# Output of a DFT surrogate (not first-principles results)

[ML-r2SCAN with HSE06's shift] amorphous Si-B-O-N (cation ratio Si:B = 75:25, N/(N+O) = 0.4) (remark: a learned potential made the glass; this method failed a lab check): estimated Tauc-plot optical bandgap = 5.3 eV
[ML-r2SCAN with HSE06's shift] amorphous Si73Y21B6 oxynitride with 43% N (remark: a learned potential made the glass; this method failed a lab check): estimated Tauc-plot optical bandgap = 4.8 eV
[ML-r2SCAN with HSE06's shift] amorphous Si-B-O-N (cation ratio Si:B = 88:12, N/(N+O) = 0.06) (remark: a learned potential made the glass; this method failed a lab check): estimated Tauc-plot optical bandgap = 7.1 eV
[ML-r2SCAN with HSE06's shift] amorphous Zr-Lu-La-Si-O-N (cation ratio Zr:Lu:La:Si = 46:24:17:13, N/(N+O) = 0.39) (remark: a learned potential made the glass; this method failed a lab check): estimated Tauc-plot optical bandgap = 3.4 eV
[ML-r2SCAN with HSE06's shift] amorphous Zr57Al28Nb15 oxide (remark: a learned potential made the glass; this method failed a lab check): estimated Tauc-plot optical bandgap = 4.5 eV
[ML-r2SCAN with HSE06's shift] amorphous AlNbSiZrOx (Al:Nb:Si:Zr = 42:24:20:14) (remark: a learned potential made the glass; this method failed a lab check): estimated Tauc-plot optical bandgap = 4.5 eV
[ML-r2SCAN with HSE06's shift] amorphous Si4Te57Se39 (remark: a learned potential made the glass; this method failed a lab check): estimated Tauc-plot optical bandgap = 0.7 eV
[ML-r2SCAN with HSE06's shift] amorphous Si51B41P8 oxide (remark: a learned potential made the glass; this method failed a lab check): estimated Tauc-plot optical bandgap = 8.1 eV
[ML-r2SCAN with HSE06's shift] amorphous W56Si26Mo11Zr7 oxide (remark: a learned potential made the glass; this method failed a lab check): estimated Tauc-plot optical bandgap = 4.1 eV
[ML-r2SCAN with HSE06's shift] amorphous AlSiInOx (Al:Si:In = 50:30:20) (remark: a learned potential made the glass; this method failed a lab check): estimated Tauc-plot optical bandgap = 4.3 eV
[ML-r2SCAN with HSE06's shift] amorphous NbTaWPbOx (Nb:Ta:W:Pb = 41:28:26:5) (remark: a learned potential made the glass; this method failed a lab check): estimated Tauc-plot optical bandgap = 4.1 eV
[ML-r2SCAN with HSE06's shift] amorphous Hf72Nb15Zr13 oxide (remark: a learned potential made the glass; this method failed a lab check): estimated Tauc-plot optical bandgap = 4.5 eV
[ML-r2SCAN with HSE06's shift] amorphous Si-Mg-Ba-O-N (cation ratio Si:Mg:Ba = 64:27:9, N/(N+O) = 0.4) (remark: a learned potential made the glass; this method failed a lab check): estimated Tauc-plot optical bandgap = 5.0 eV
[ML-r2SCAN with HSE06's shift] amorphous Si-Al-Nb-O-N (cation ratio Si:Al:Nb = 44:31:25, N/(N+O) = 0.12) (remark: a learned potential made the glass; this method failed a lab check): estimated Tauc-plot optical bandgap = 4.1 eV
[ML-r2SCAN with HSE06's shift] amorphous Hf36N34Zr30 oxynitride with 30% N (remark: a learned potential made the glass; this method failed a lab check): estimated Tauc-plot optical bandgap = 3.3 eV
[ML-r2SCAN with HSE06's shift] amorphous Al-O-N (N/(N+O) = 0.44) (remark: a learned potential made the glass; this method failed a lab check): estimated Tauc-plot optical bandgap = 4.2 eV
[ML-r2SCAN with HSE06's shift] amorphous SiBiOx (Si:Bi = 63:37) (remark: a learned potential made the glass; this method failed a lab check): estimated Tauc-plot optical bandgap = 4.4 eV
[ML-r2SCAN with HSE06's shift] amorphous TiLaOx (Ti:La = 64:36) (remark: a learned potential made the glass; this method failed a lab check): estimated Tauc-plot optical bandgap = 4.3 eV
[ML-r2SCAN with HSE06's shift] amorphous Ge12S81Sb7 (remark: a learned potential made the glass; this method failed a lab check): estimated Tauc-plot optical bandgap = 2.2 eV
[ML-r2SCAN with HSE06's shift] amorphous Zr41Hf34Y14Al11 oxide (remark: a learned potential made the glass; this method failed a lab check): estimated Tauc-plot optical bandgap = 5.3 eV
[ML-r2SCAN with HSE06's shift] amorphous Ge68Ga17Hf15 oxide (remark: a learned potential made the glass; this method failed a lab check): estimated Tauc-plot optical bandgap = 4.5 eV
[ML-r2SCAN with HSE06's shift] amorphous GaLaSiOx (Ga:La:Si = 48:45:7) (remark: a learned potential made the glass; this method failed a lab check): estimated Tauc-plot optical bandgap = 4.8 eV
[ML-r2SCAN with HSE06's shift] amorphous Si58La30Hf12 oxynitride with 14% N (remark: a learned potential made the glass; this method failed a lab check): estimated Tauc-plot optical bandgap = 5.2 eV
[ML-r2SCAN with HSE06's shift] amorphous yttrium gallium indium oxide (Y₀.₆₄Ga₀.₂₄In₀.₁₂O₁.₅) (remark: a learned potential made the glass; this method failed a lab check): estimated Tauc-plot optical bandgap = 4.3 eV